Properties predicted by machine learning (not first-principles results).

When a (110) slab of cubic Ti-Fe-Rh-Ga compound TiFeRhGa (No. 216) is calculated with an ML model of the study of adsorption in HSE06 (starting from r2SCAN's structures), the adsorption energy of H by HSE06 is -0.98 eV.
When a (010) slab of orthorhombic Ca-Pd-In compound Ca6Pd5In (No. 71) is calculated with ML-RPBE, the adsorption energy of C by RPBE is 3.36 eV.
We ran an ML model of the study of adsorption in HSE06 (starting from r2SCAN's structures) on the (201) surface of Pu25Se12O8 (Cmmm) and found that its adsorption energy of H by HSE06 is -0.81 eV.
When a (0001) slab of rhombohedral thulium manganese antimonide (TmMn5Sb) (No. 148) is calculated with an ML model of the study of adsorption in HSE06 (starting from r2SCAN's structures), the adsorption energy of F by HSE06 is -1.82 eV.
When the (0001) surface of Ta2PtSe6 (P-3m1) is calculated with ML-RPBE, the adsorption energy of OH by RPBE is 1.28 eV.
When a (01-14) slab of trigonal strontium gold chloride (Sr6AuCl5) (No. 164) is calculated with an ML model of the study of adsorption in HSE06+D4 (starting from r2SCAN's structures), the adsorption energy of Cl by HSE06+D4 is -2.65 eV.
We ran an ML model of the study of adsorption in HSE06+D4 (starting from r2SCAN's structures) on the (131) surface of HfTi2V5W3C9 (C2/m) and found that its adsorption energy of H by HSE06+D4 is -0.76 eV.
We ran an ML model of the study of adsorption in HSE06+D4 (starting from r2SCAN's structures) on a (01-13) slab of trigonal Sr-Ca-Mg compound SrCa5Mg3 (No. 164) and found that its adsorption energy of S by HSE06+D4 is -3.43 eV.
When a (10-12) slab of hexagonal copper zinc germanide (Cu2ZnGe2) (No. 194) is calculated with ML-RPBE, the adsorption energy of C by RPBE is 3.68 eV.
When the (0001) surface of La12RuIr6 (R-3) is calculated with ML-DFT (r2SCAN), the adsorption energy of H by r2SCAN is -0.77 eV.
When the (011) surface of YRhGe3 (P2/m) is calculated with ML-DFT (r2SCAN), the adsorption energy of NH3 by r2SCAN is -0.99 eV.
When the (20-1) surface of MoGa2 (C2/m) is calculated with an ML model of the study of adsorption in HSE06 (starting from r2SCAN's structures), the adsorption energy of O by HSE06 is -0.14 eV.
When the (010) surface of Ac5Mn4Se (Immm) is calculated with ML-RPBE, the adsorption energy of S by RPBE is -3.04 eV.
When a (010) slab of orthorhombic radium nickel germanide (RaNiGe) (No. 62) is calculated with ML-RPBE, the adsorption energy of CO by RPBE is -1.45 eV.
When a (31-2) slab of monoclinic La6Sb3As2Se (No. 12) is calculated with ML-RPBE, the adsorption energy of N by RPBE is 0.36 eV.
We ran an ML model of the study of adsorption in HSE06 (starting from r2SCAN's structures) on the (110) surface of PbSnO3 (I4/m) and found that its adsorption energy of OH by HSE06 is 1.96 eV.
When a (11-22) slab of trigonal Mn-Ir compound MnIr4 (No. 149) is calculated with ML-RPBE, the adsorption energy of N by RPBE is -0.46 eV.
When a (001) slab of orthorhombic thorium silicide (Th5Si4) (No. 62) is calculated with ML-RPBE, the adsorption energy of CO by RPBE is -2.21 eV.
We ran ML-RPBE on a (11-20) slab of hexagonal zirconium tin nitride (Zr3SnN2) (No. 194) and found that its adsorption energy of N by RPBE is -1.07 eV.
When a (001) slab of tetragonal strontium palladium silicide (SrPd5Si) (No. 123) is calculated with an ML model of the study of adsorption in HSE06 (starting from r2SCAN+rVV10's structures), the adsorption energy of CO by HSE06 is -1.86 eV.
We ran an ML model of the study of adsorption in HSE06 (starting from r2SCAN's structures) on a (001) slab of monoclinic zirconium vanadium selenide (Zr4VSe8) (No. 12) and found that its adsorption energy of OH by HSE06 is -1.06 eV.
We ran ML-RPBE on a (001) slab of monoclinic rubidium tin tungsten oxide (Rb2SnW3O12) (No. 5) and found that its adsorption energy of N by RPBE is 2.61 eV.
We ran an ML model of the study of adsorption in HSE06 (starting from r2SCAN's structures) on a (112) slab of orthorhombic tungsten iridium boride (W2IrB2) (No. 71) and found that its adsorption energy of O by HSE06 is -1.05 eV.
When a (001) slab of monoclinic potassium aluminum indium phosphide (K3Al9In3P23) (No. 7) is calculated with ML-RPBE, the adsorption energy of N by RPBE is 0.83 eV.
We ran ML-RPBE on the (310) surface of SrRhZn4 (Pmma) and found that its adsorption energy of H by RPBE is -0.30 eV.
We ran an ML model of the study of adsorption in HSE06+D4 (starting from r2SCAN's structures) on a (100) slab of tetragonal Nb-V-Ir-Ga compound NbVIrGa5 (No. 127) and found that its adsorption energy of H by HSE06+D4 is -0.76 eV.
When a (201) slab of tetragonal cobalt ruthenium silicide (CoRu2Si2) (No. 127) is calculated with ML-RPBE, the adsorption energy of CO by RPBE is -1.70 eV.
When the (20-1) surface of Sc5Co2O12 (C2/m) is calculated with ML-DFT (r2SCAN), the adsorption energy of NH3 by r2SCAN is -1.44 eV.
We ran an ML model of the study of adsorption in HSE06 (starting from r2SCAN's structures) on a (01-12) slab of rhombohedral titanium nickel carbide (TiNiC2) (No. 166) and found that its adsorption energy of O by HSE06 is -0.22 eV.
When a (110) slab of triclinic Sc12Ta7Te9S6 (No. 2) is calculated with ML-DFT (r2SCAN), the adsorption energy of O by r2SCAN is -2.70 eV.
We ran ML-DFT (r2SCAN) on a (110) slab of tetragonal aluminum vanadium oxide (AlVO4) (No. 82) and found that its adsorption energy of N by r2SCAN is 1.97 eV.
When a (011) slab of triclinic Zn-Ga-Sn compound ZnGa6Sn (No. 2) is calculated with an ML model of the study of adsorption in HSE06+D4 (starting from r2SCAN's structures), the adsorption energy of S by HSE06+D4 is -0.76 eV.